Machine-learning estimates for real and hypothetical materials.

formula  symmetry  functional  total infrared absorption intensity [km/mol]
LiBa4CuO4(SeO3)2  I-42m, No. 121  ML-DFT (r2SCAN)  9185
Na3Lu(CO3)3  Ama2, No. 40  ML-DFT (r2SCAN)  10172
SrZr3O4F6  Fm-3m, No. 225  ML-DFT (r2SCAN)  9387
MgCd2S3  Cc, No. 9  ML-r2SCAN+rVV10 and r2SCAN  1861
lanthanum(III) molybdate  P-42_1m, No. 113  ML-PBEsol+U  14476
Ga3Te2Se  Cmcm, No. 63  ML-DFT (r2SCAN)  761
Zn4SeS3  R3m, No. 160  ML-DFT (r2SCAN)  2007
Sr2HfMnSe2S4  R-3m  ML-r2SCAN+rVV10 and PBEsol+U  5850
Cs4Rb10Br3Cl3O4  I4/mmm, No. 139  ML-r2SCAN and HSE06  3577
Y2SeTe2  Immm, No. 71  ML-r2SCAN+rVV10 and r2SCAN  1623
SrBi5O9  P1, No. 1  ML-r2SCAN+rVV10 and HSE06  13562
Na2ZnGeTe4  I-4, No. 82  ML-r2SCAN+rVV10 and r2SCAN  1045
SrLaCuO2(BO3)  P-1, No. 2  ML-r2SCAN and HSE06  7037
In6TeSe2S6  Fd-3m, No. 227  ML-r2SCAN+rVV10 and r2SCAN  5677
Cs2IrSCl5  Cmcm, No. 63  ML-r2SCAN+rVV10 and HSE06  662
PbSm2ZrO7  P-4m2, No. 115  ML-DFT (r2SCAN)  11026
silver metaborate  I-42d, No. 122  ML-DFT (r2SCAN)  3930
GdB3O6  P21/c  ML-DFT (r2SCAN)  9683
Ca4N2Te  Cmcm, No. 63  ML-DFT (r2SCAN)  6633
SrAgInCl6  P21  ML-DFT (r2SCAN)  1313
Y2WO6  P2/c  ML-DFT (r2SCAN)  10033
Ba2ThTiO6  P-1, No. 2  ML-DFT (r2SCAN)  13699
Ca6YNi(BO3)6  P-1  ML-r2SCAN+U and HSE06  26986
In2GaO3  Cc, No. 9  ML-r2SCAN+U and PBEsol+U  4572
RbK2CoV2O8  P-3, No. 147  ML-r2SCAN+U and HSE06  9748
C14H14Cl2N2OZn  P-1, No. 2  ML-r2SCAN+rVV10 and HSE06  4534
Sr3AsSb  P21/c  ML-r2SCAN+rVV10 and r2SCAN  1165
YLaV2O8  Pbam, No. 55  ML-DFT (r2SCAN)  11922
Sr8Y2Sn2PtO17  P1  ML-DFT (r2SCAN)  18027
Nd2Mg2Te5  Pbam  ML-r2SCAN and HSE06  3105
SrCa(CO3)2  P321, No. 150  ML-DFT (r2SCAN)  7046
SrCaMnO3  R-3, No. 148  ML-r2SCAN+rVV10 and PBEsol+U  3554